Estimated by a model fitted to DFT

Compound  Method  Remark  Work of separation [J m⁻²]
P4/mbm Ta3B2(111)/I-42d CuBSe2(101)  ML-r²SCAN+rVV10  this method failed a lab check: work of separation  2.63
Pm-3m YbPd(111) on Pm-3m MgAu(100)  ML-r²SCAN+rVV10  -  2.61
La(111)/Ta2B(101)  ML-r²SCAN+rVV10  this method has passed no lab check, and failed one on pairs that react  3.1
I4/mmm KAgO(110)/P212121 BaSiO3(001)  ML-r²SCAN+rVV10  -  0.56
Pna21 BeSiN2(010) on P41212 TeO2(101)  ML-r²SCAN+rVV10  -  2.33
Nb(110)/Sc-terminated ScB2(11−21)  ML-r²SCAN+rVV10  this method has passed no lab check, and failed one on pairs that react  2.72
P63/mmc Mg(10-10) on 4H SiC(0001)A  ML-r²SCAN+rVV10  this method failed a lab check: work of separation  3.06
P4/mbm Nb3B2(111)/Fm-3m Fe3Si(111)  ML-r²SCAN+rVV10  -  4.74
Fm-3m Co2MnSi(110)/R-3m KLuS2(10-14)  ML-r²SCAN+rVV10  this method failed a lab check: work of separation  0.95
Pnma ScAlO3(001) on Pca21 ZrO2(110)  ML-r²SCAN+rVV10  -  2.51
Fm-3m Au(100)/Pm-3m BaSnO3(110)  ML-r²SCAN+rVV10  this method failed a lab check: work of separation  1.13
Fm-3m Pd(111) on Cmcm HfSi2(010)  ML-r²SCAN+rVV10  -  4.66
P42/mnm IrO2(110) on Fm-3m SrCl2(110)  ML-r²SCAN+rVV10  this method failed a lab check: work of separation  1.07
Pmmn TaNi3(010)/P63/mcm Hf5Ge3(10-11)  ML-r²SCAN+rVV10  -  4.29
Fm-3m Rh2P(111)/Fd-3m LaNi2(111)  ML-r²SCAN+rVV10  -  2.79
I4/m Nb5Te4(110)/I4/mcm Fe2B(001)  ML-r²SCAN+rVV10  -  2.03